Machine-learning estimates, not calculations

estimated r²SCAN+rVV10 gives LaGa2(0001) deposited on Ta5N6(0001) an interface separation energy of 2.17 J m-2.
estimated r²SCAN+rVV10 gives VIr3(111) deposited on trigonal SiO2(01-11) (remark: this method failed a lab check: work of separation) an interface separation energy of 2.01 J m-2.
estimated r²SCAN+rVV10 gives BeAl2O4(100) (olivine type) covered by Ba(110) (remark: this method failed a lab check: a work of adhesion's change between two substrates) a work of interfacial separation per unit area of 2.03 J m-2.
estimated r²SCAN+rVV10 gives R-3c LaCuO3(01-12) on Fd-3m La2Sn2O7(100) (remark: this method failed a lab check: work of separation) an interface separation energy of 1.52 J m-2.
estimated r²SCAN+rVV10 gives CaCd2P2(0001) deposited on hexagonal GaN(0001)B an interface separation energy of 1.67 J m-2.
estimated r²SCAN+rVV10 predicts that Ni(001) on Mo-ended MoB2(0001) (rhombohedral MoB2 structure) (remark: this method has passed no lab check, and failed one on pairs that react) has a work of interfacial separation per unit area of 5.13 J m-2.
estimated r²SCAN+rVV10 predicts that NbSe2(0001) deposited on MnAl(001) has an interface separation energy of 1.82 J m-2.
estimated r²SCAN+rVV10 predicts that Cu(111) deposited on ScPd3(100) has an interface separation energy of 3.4 J m-2.
estimated r²SCAN+rVV10 predicts that P4/mmm FePt(001) on Pnma YCuS2(100) (remark: this method failed a lab check: work of separation) has an interface separation energy of 1.99 J m-2.
estimated r²SCAN+rVV10 gives CuAu3(111) deposited on Ta5Ge3(110) an interface separation energy of 3.64 J m-2.
estimated r²SCAN+rVV10 predicts that trigonal La2O3(01-11) deposited on CaGeN2(110) has an interface separation energy of 1.38 J m-2.
estimated r²SCAN+rVV10 gives F-43m AlP(110) on P21/c Ca3WO6(010) an interface separation energy of 1.99 J m-2.
estimated r²SCAN+rVV10 predicts that Pmmn Ag3Sn(001) on Fm-3m Ni(100) has an interface separation energy of 3.05 J m-2.
estimated r²SCAN+rVV10 predicts that P63/mmc Ta2AlC(0001) on I4/mmm MoSi2(101) has an interface separation energy of 4.82 J m-2.
estimated r²SCAN+rVV10 gives YGe3(010) deposited on KSnAs(10-10) (remark: this method failed a lab check: work of separation) an interface separation energy of 1.24 J m-2.
estimated r²SCAN+rVV10 gives Hf2N2S(0001) deposited on CaSO4(001) an interface separation energy of 0.63 J m-2.
estimated r²SCAN+rVV10 predicts that CaNb2O4(010) deposited on PtS(110) has an interface separation energy of 1.79 J m-2.
estimated r²SCAN+rVV10 gives LiC(101) deposited on AgScSe2(10-10) an interface separation energy of 0.4 J m-2.
estimated r²SCAN+rVV10 predicts that Nb3Au(100) deposited on YB4(001) has an interface separation energy of 4.75 J m-2.
estimated r²SCAN+rVV10 predicts that NaMgF3(010) deposited on K2O(111) has an interface separation energy of 0.68 J m-2.
estimated r²SCAN+rVV10 gives F-43m ScPdSb(110) on P42/ncm AuI(001) an interface separation energy of 0.69 J m-2.
estimated r²SCAN+rVV10 gives NbSe2(0001) deposited on cubic ZrO2(110) (remark: this method failed a lab check: work of separation) an interface separation energy of 0.54 J m-2.
estimated r²SCAN+rVV10 predicts that SrTl(110) deposited on ScF3(110) (remark: this method failed a lab check: work of separation) has an interface separation energy of 1.22 J m-2.
estimated r²SCAN+rVV10 predicts that BAs(100) deposited on BeSiN2(010) has an interface separation energy of 2.3 J m-2.
estimated r²SCAN+rVV10 predicts that NbRh3(110) deposited on RuO2(100) has an interface separation energy of 3.52 J m-2.
estimated r²SCAN+rVV10 predicts that SnSe2(0001) deposited on BaCO3(100) has an interface separation energy of 0.25 J m-2.
estimated r²SCAN+rVV10 predicts that LaB6(111) deposited on Ta5Si3(101) has an interface separation energy of 3.03 J m-2.
estimated r²SCAN+rVV10 gives CuAu3(100) deposited on CdSnAs2(100) (remark: this method failed a lab check: work of separation) an interface separation energy of 1.66 J m-2.
estimated r²SCAN+rVV10 gives LaSb(100) deposited on Pb3O4(100) (remark: this method failed a lab check: work of separation) an interface separation energy of 1.51 J m-2.
estimated r²SCAN+rVV10 predicts that NbB2(0001) deposited on Cu(100) has an interface separation energy of 4.16 J m-2.
estimated r²SCAN+rVV10 gives MnSe(100) deposited on WO3(001) an interface separation energy of 0.64 J m-2.
estimated r²SCAN+rVV10 predicts that P6/mmm HfB2(0001) on P63/mmc SrCuAs(0001) (remark: this method failed a lab check: work of separation) has an interface separation energy of 1.46 J m-2.